# Properties predicted by machine learning (not simulated directly)

With ML-r²SCAN+rVV10, we obtain for 1L germanium selenide on an antimony(0001) electrode a unrelaxed work of separation of 0.36 J/m².